Machine-learning estimates, not calculations

According to ML-HSE06, a complex of Sc at a site normally held by Al and one Nb atom in place of a host Al atom at nearest-neighbour separation in wurtzite AlN (P63mc) has a neutral binding energy of 0.31 eV.

At the ML-predicted HSE06 level, the first-neighbour pair formed by a single Mg atom replacing Ge and a single Be atom replacing Ge in diamond-cubic Ge (remark: shallow levels aren't counted) shows an energy of the -3/-4 transition below the conduction band bottom of 0.07 eV.

According to ML-HSE06, the Li_Al-Be_i pair in α-Al2O3 has a pair binding energy at total charge -2 of 0.35 eV.

At the surrogate HSE06 level, the Cd_Zr-Sr_Zr pair in monoclinic ZrO2 shows a binding energy (positive if they attract) (Fermi level at the conduction band's bottom) of -0.55 eV.

According to surrogate HSE06, Ca replacing a Sr atom next to an extra, interstitial Cr atom in tetragonal SrTiO3 (I4/mcm) (remark: shallow levels aren't counted) has an energy of the +2/+1 transition above the valence band top of 2.09 eV.

According to estimated HSE06, the Fe interstitial directly beside a vacant C site in C (Fd-3m) (remark: shallow levels aren't counted) has a transition level above valence band (-1/-2) of 4.71 eV.

At the ML-HSE06 level, the Sc_In-Sn_Ga complex in InGaZnO4 (P2/m) (an ordered alloy) shows a neutral-state association energy of 0.05 eV.

At the ML-HSE06 level, a vacancy of Mo next to interstitial S in bulk 2H-MoS2 shows a binding energy for E_F pinned at the valence band's top of 2.87 eV.

According to ML-predicted HSE06, Ga on the W sublattice and a single W vacancy on neighbouring sites in 2H-WSe2 (P63/mmc) (remark: shallow levels aren't counted) has a E_C − ε(-2/-3) of 0.5 eV.

At the ML-predicted HSE06 level, Cl in place of one N atom paired with Li in place of one Ga atom in wurtzite GaN (remark: shallow levels aren't counted) shows a location of ε(+1/0) above the valence band edge of 0.36 eV.

At the surrogate HSE06 level, O occupying one C site with substitutional Zn on the C site as its nearest neighbour in 4H-SiC shows a binding energy (positive if they attract) (O_C(0) + Zn_C(-2) → O_C–Zn_C(-2)) of 1.16 eV.

At the ML-estimated HSE06 level, interstitial O in the +2 charge state in Si3N4 (P63/m) (β-phase) shows a migration barrier of 1.58 eV.

According to ML-predicted HSE06, the nearest-neighbour pair of a single H interstitial and a single As atom replacing Hf in polar orthorhombic HfO2 (Pca21) (remark: shallow levels aren't counted) has a +2/0 level relative to the VBM of 3.1 eV.

At the ML-HSE06 level, an extra Cu atom between lattice sites directly beside Cu at an interstitial site in anatase TiO2 shows a pair binding energy at total charge +4 of -0.21 eV.

According to ML-estimated HSE06, Ge on Ga's site next to interstitial N in beta-Ga2O3 (C2/m) has a pair binding energy (Ge_Ga(+1) + N_i(0) → Ge_Ga–N_i(+1)) of -0.02 eV.

According to ML-predicted hybrid DFT (HSE06), a vacancy on the oxygen sublattice neighboring a vanadium interstitial defect in alpha-quartz SiO2 has a pairing energy for neutral pair from neutral constituents (energy released on pairing) of 1.23 eV.